Learned estimates of DFT results (not simulated directly):

ML-r²SCAN gives La₂Ti₂O₅S₂ (space group I4/mmm) a mean longitudinal polar phonon of 66.4 meV.
ML-r2SCAN+rVV10 predicts that KCu₄O₅ (space group I4/m) has a states at Fermi level of 0.164 per eV per atom.